Rough figures, taken from calculations and perturbed at random

{"compound": "ferroelectric orthorhombic HfO2", "system": "complex of the Mg-on-Hf substitution and La occupying one Hf site at nearest-neighbour separation", "method": "approximate HSE06", "-1/-3 charge-state transition energy above the VBM [eV]": 1.83}
{"compound": "SiC", "space_group": "F-43m", "system": "Mn migration by the interstitial mechanism, 3C, charge +2, unpaired electrons: 5", "method": "approximate HSE06", "migration barrier (in all three dimensions) [eV]": 2.47}
{"compound": "diamond cubic Si", "space_group": "Fd-3m", "system": "In_Si-O_i pair", "method": "approximate HSE06", "binding energy with pair and constituents neutral [eV]": -0.22}
{"compound": "Hf0.5Zr0.5O2 in hafnia's polar orthorhombic form, with Hf and Zr in alternate (001) planes", "system": "complex of an Al atom occupying a Zr site and a V_O vacancy", "method": "approximate HSE06", "0/-1 level relative to the VBM [eV]": 4.78}
{"compound": "Al2O3", "space_group": "R-3c", "system": "Au interstitial [+1], corundum", "method": "approximate r2SCAN", "diffusion barrier (in all three dimensions) [eV]": 0.82}
{"compound": "GaN", "space_group": "P63mc", "system": "+2 state of interstitially diffusing Si, wurtzite", "method": "approximate r2SCAN", "remark": "In r2SCAN a form with the displaced host atom further from the guest, or the host further rearranged, lies up to 0.3 eV below the lowest compact form", "migration barrier (within the (0 0 1) plane) [eV]": 1.59}